Neural-network predictions for real and hypothetical materials (not calculations)

With ML-r2SCAN meta-GGA, we obtain for a neutral oxygen-site vacancy in H4KO5Sb in No. 2 (O-rich conditions) a formation energy of 2.5 eV.
With ML-HSE06 + spin-orbit coupling, we obtain for the In0.1875Ga0.8125As0.875P0.125/Hg0.25Zn0.625Mg0.125S0.5Se0.5 interface, strained to GaAs (110) (remark: this method failed a lab check) a hole barrier from the first layer into the second of 1.0 eV.
Calculations on the Pd_H–H_Pd double antisite in H4Na2Pd in No. 139 (charge: 0) with ML-r2SCAN meta-GGA yield an energy to exchange two nearby atoms of 2.2 eV.
Calculations on Fm-3m TiN(100) on P-3m1 CaMg2Sb2(0001) with ML-r²SCAN+rVV10 with HSE06 band edges (remark: this method failed a lab check) yield an electron barrier of 0.6 eV.
With ML-r2SCAN meta-GGA, we obtain for the (100) surface plane of B9InO18Sc2 in No. 36 (from the bulk band edges) an ionization potential of 8.4 eV.
With ML-r2SCAN meta-GGA, we obtain for the (001) surface of Ca2P2O7 in C2/m (from the bulk band edges) an ionization potential of 8.0 eV.
With ML-r2SCAN meta-GGA, we obtain for CdLi2Sn in No. 216 a shear modulus of 26 GPa.
With ML-r²SCAN+rVV10, we obtain for BeCl5Rb3 in No. 140 a mean electron effective mass of 0.4 electron masses.
With ML-r2SCAN meta-GGA, we obtain for Cs3Al3BiF16 in I41 an estimated band gap of 0.5 eV.
Calculations on AgIn2LiS4 in No. 121 with ML-r2SCAN meta-GGA yield an electronic permittivity by r2SCAN of 5.6.
With ML-r2SCAN meta-GGA, we obtain for Mg7MnScGa8Cr7O32 in P1 an estimated band gap of 1.0 eV.
With an ML model of a dielectric-dependent hybrid + spin-orbit coupling, we obtain for BaHf0.5Ge0.5O3/K0.5Ag0.5NbO3 on PbTiO3(001) (remark: this method failed a lab check) an electron barrier from the first layer into the second of -3.3 eV.
With ML-r2SCAN meta-GGA, we obtain for ScHf2Rh2 in Cmcm a bulk modulus of 147 GPa.
With ML-r²SCAN+rVV10, we obtain for CoOZr3 in No. 25 a shear modulus of 71 GPa.
Calculations on RuRhPt in Cm with ML-r2SCAN meta-GGA yield a plasma frequency of 6.6 eV.
With ML-r2SCAN meta-GGA, we obtain for amorphous Hf57Y22W21 oxide (remark: a learned potential made the glass) a static dielectric constant of 17.
With ML-r²SCAN+rVV10 with HSE06 band edges, we obtain for Pnma BaI2(001) on Fm-3m Xe(110) a valence offset (film less substrate) of 2.4 eV.
Calculations on Zn0.0625Cd0.9375Se/MgS0.25Se0.6875Te0.0625 on Hg0.1875Mg0.8125Se(110) with ML-HSE06 + spin-orbit coupling (remark: this method failed a lab check) yield an electron barrier from the first layer into the second of 1.1 eV.
Calculations on the (010) surface of CaPd4P2 in Cmmm with ML-r2SCAN meta-GGA yield a surface energy of 1.0 J/m².
With ML-r2SCAN meta-GGA, we obtain for Zn at infinite dilution in Te (tellurium) in No. 139 a heat of solution from its element of -0.4 eV.
With ML-r2SCAN meta-GGA, we obtain for a Ti3Zr/a-HfO2 stack (remark: a learned potential made the glass) a unrelaxed work of separation of 4.1 J/m².
Calculations on AlCu6F4O3 in No. 38 with ML-HSE06 hybrid DFT yield an estimated band gap of 0.1 eV.
Calculations on a neutral Mg vacancy in MgZn3Te4 in P-43m (Mg-rich) with ML-r²SCAN+rVV10 yield a formation energy of 3.7 eV.
With ML-r²SCAN with hybrid band edges, we obtain for ML MoTe2 with an a-Ta0.8La0.2O1.97N0.22 overlayer (remark: a learned potential made the glass; this method failed a lab check) an electron barrier of 0.9 eV.
Calculations on Ba2O6PdTi in No. 225 with ML-r2SCAN meta-GGA yield a mean electron effective mass of 0.4 electron masses.
Calculations on amorphous Si36Te51S13 with ML-r²SCAN+rVV10 (remark: a learned potential made the glass) yield a formation energy of -0.1 eV/atom.
Calculations on a neutral arsenic-site vacancy in As2Au2Ni in No. 10 (As-rich conditions) with ML-r²SCAN+rVV10 yield a formation energy of 1.4 eV.
With ML-r²SCAN+rVV10, we obtain for bilayer BiS (remark: this method failed a lab check) a work of separation of 0.36 J/m².
With ML-DFT (PBEsol), we obtain for Cr2CN in C2/m an estimated band gap of 0.0 eV.
With ML-HSE06 hybrid DFT, we obtain for CdIS2Sc in No. 12 an estimated band gap of 2.6 eV.
With ML-r2SCAN meta-GGA, we obtain for the (110) surface plane of Co2RhS4 in No. 74 a surface energy of 1.0 J/m².
With ML-r2SCAN meta-GGA, we obtain for BeKLiS2 in No. 119 a formation energy of -1.4 eV per atom.